{"formula": "Y8Sb4AsAu2S", "sg": "Pm", "xc": "ML-r2SCAN+rVV10", "incompressibility K [GPa]": 75}
{"formula": "Pd4GeSb3", "sg": "Pm", "xc": "ML-r2SCAN", "incompressibility K [GPa]": 114}
{"formula": "MgPtRuC", "sg": "P4mm", "xc": "ML-r2SCAN", "incompressibility K [GPa]": 187}
{"formula": "YIr4Re4", "sg": "P42/n", "xc": "ML-r2SCAN", "incompressibility K [GPa]": 293}
{"formula": "VNb2", "sg": "I4/mcm", "xc": "ML-r2SCAN", "incompressibility K [GPa]": 169}
{"formula": "ZrMg6O8", "sg": "C2", "xc": "ML-r2SCAN", "incompressibility K [GPa]": 142}
{"formula": "Ga4Pt2Gd3", "sg": "C2/m", "xc": "ML-r2SCAN", "incompressibility K [GPa]": 95}
{"formula": "AlCu2YBa2O7", "sg": "Ima2", "xc": "ML-r2SCAN", "incompressibility K [GPa]": 114}
{"formula": "Al4RhMg", "sg": "Pmma", "xc": "ML-r2SCAN", "incompressibility K [GPa]": 97}
{"formula": "Re3CaLa5O16", "sg": "P-1", "xc": "ML-r2SCAN", "incompressibility K [GPa]": 134}
{"formula": "GaZnAu4Pd2", "sg": "R-3m", "xc": "ML-r2SCAN", "incompressibility K [GPa]": 151}
{"formula": "Ag4HgF6", "sg": "P4/mnc", "xc": "ML-r2SCAN", "incompressibility K [GPa]": 66}